Q: What does ML-r²SCAN give for Ba<sub>2</sub>Au<sub>3</sub>As [Fmmm, #69]?
A: The plasma frequency is 2.55 eV.